# Surrogate-model predictions for real and hypothetical materials (not first-principles results)

Formula; Space group; System; Theory; Remark; Result
intermetallic Nb₁₃In₃; Fm3̄; -; ML-r2SCAN; -; resistivity at 300 K 120 μΩ cm
Ba6AsP3; P21/m; at 300 K; ML-r2SCAN+rVV10; -; isotopically pure lattice thermal conductivity 0.93 W/(m K)
LaYO3/LaScO3 on SrSnO3(001); -; -; an ML model of a dielectric-dependent hybrid with spin–orbit coupling; this method failed a lab check; electron barrier from the first layer into the second -0.71 eV
Zn₀.₆Sc₀.₄O₁.₂/4H-SiC; -; -; ML-r2SCAN with hybrid band edges; "a learned potential made the glass; this method failed a lab check"; electron barrier -0.79 eV
Fe6CoB6Ir; C2/m; -; ML-r2SCAN; -; plasma frequency 3.18 eV
SrRh₅As₃ (strontium rhodium arsenide); Cmcm; -; ML-PBEsol; -; resistivity at 300 K 102 μΩ cm
LiInMo₃O₈ (lithium indium molybdenum oxide); P3m1; Mo-site vacancy (VMo), at the allowed chemical potentials that minimize its formation energy; ML-r2SCAN with HSE06 band edges; further charges may be stable; formation energy with Fermi level in mid gap 1.88 eV
glassy Al₀.₁₇C₀.₆₈H₀.₁₅ (density 2.412 g/cm³); -; -; ML-r2SCAN+rVV10; a learned potential made the glass; Young's modulus 233 GPa
β-AlₓIn₁₋ₓGaO₃ (x = 0.5)–β-AlGaO₃ heterointerface, pseudomorphic on β-Ga₂O₃(010); -; -; an ML model of a dielectric-dependent hybrid with spin–orbit coupling; this method failed a lab check; electron barrier from the first layer into the second 1.20 eV
Mg₄Zn₃Cr₃S₁₀ (magnesium zinc chromium sulfide); P1̄; S antisite on the Zn site (SZn); ML-HSE06; further charges may be stable; transition level above valence band (0/-1) 0.74 eV
GaBP₂; P4̄m2; Ga/P site exchange, charge: 0; ML-r2SCAN+rVV10; -; energy to exchange two nearby atoms 2.46 eV
glassy Ta₀.₅₄Zr₀.₂₅B₀.₂₁O₂.₁₆₅; -; -; ML-r2SCAN+rVV10; a learned potential made the glass; formation energy -3.06 eV/atom
AlAs₁₋ₓSbₓ (x = 0.375)–InAs₁₋ₓPₓ (x = 0.3125) heterointerface, pseudomorphic on InP(001); -; -; ML-HSE06 with spin–orbit coupling; this method failed a lab check; electron barrier from the first layer into the second -0.85 eV
stack with a mixed oxide of molybdenum (75%) and calcium (25%) between amorphous SiO₂ and amorphous HfO₂; -; -; ML-r2SCAN; "a learned potential made the glass; this method failed a lab check; the HfO2 is largely crystalline"; threshold shift -0.419 V
stack with a mixed oxide of titanium (50%) and uranium (50%) between amorphous SiO₂ and amorphous HfO₂; -; -; ML-r2SCAN; "a learned potential made the glass; this method failed a lab check; the HfO2 is largely crystalline"; threshold shift -0.208 V
S in hcp Co at 550 K; -; -; ML-r2SCAN; -; free energy of segregation to grain boundaries -0.97 eV
Y₈ZnTe₉Pt₃Se₄; Pm; -; ML-HSE06; -; estimated band gap 0.52 eV
glassy Ca₀.₀₆Ge₀.₂₁As₀.₁₈Te₀.₅₅; -; -; ML-HSE06; a learned potential made the glass; estimated gap without tail states 1.43 eV
silicon ditelluride (0001) contact on yttrium scandate (100); -; -; ML-r2SCAN+rVV10 with HSE06 band edges; this method failed a lab check; electron barrier 4.28 eV
glassy Zn₀.₅₄Ga₀.₃₅In₀.₁₁O₁.₂₃; -; -; ML-r2SCAN; a learned potential made the glass; static dielectric constant 12.6
body-centered cubic W; -; W hopping between interstitial positions, path: the easiest; ML-r2SCAN on a learned potential's paths; -; migration barrier 0.18 eV
glassy Fe₀.₂₁Sb₀.₁₆Te₀.₂Se₀.₄₃; -; -; ML-r2SCAN with HSE06's shift; "a learned potential made the glass; this method failed a lab check"; estimated Tauc gap 1.20 eV
sodium oxide (111)/hexagonal cadmium sulfide (101̄0) junction; -; -; ML-r2SCAN+rVV10; this method failed a lab check; work of separation 0.63 J/m²
In₀.₈₁₂₅Al₀.₁₈₇₅As₀.₅₆₂₅P₀.₄₃₇₅–AlₓGa₁₋ₓAs (x = 0.3125) heterointerface, pseudomorphic on GaAs₀.₆₂₅Sb₀.₃₇₅(001); -; -; ML-HSE06 with spin–orbit coupling; this method failed a lab check; electron barrier from the first layer into the second 0.25 eV
glassy Te₀.₄₃S₀.₅₇; -; -; an ML model of a learned potential; -; density 4.02 g/cm³
indium phosphide (100)/Zr₃Si₂ interface; -; -; ML-r2SCAN with HSE06 band edges; this method failed a lab check; electron barrier 0.37 eV
iridium(001) on Al-terminated 211 MAX-type vanadium aluminum carbide (0001); -; -; ML-r2SCAN+rVV10; this method failed a lab check; work of separation 5.54 J/m²
beryllium telluride (110)/tantalum monoboride interface; -; -; ML-r2SCAN; -; interface energy 2.17 J/m²
Ba₃Y₅Ga₃B₄O₂₁; C2/c; -; ML-r2SCAN+rVV10; -; bulk modulus 141 GPa
BaCo₂P₂ (barium cobalt phosphide); I4/mmm; (103) slab; ML-r2SCAN; -; surface energy 0.90 J/m2
bismuth(0001) on rhombohedral perovskite-type lanthanum aluminate (112̄0); -; -; ML-r2SCAN+rVV10 with HSE06 band edges; -; electron barrier 1.85 eV
(001) intermetallic ScMn surface; P4/mmm; -; ML-r2SCAN; -; surface energy 1.32 J/m2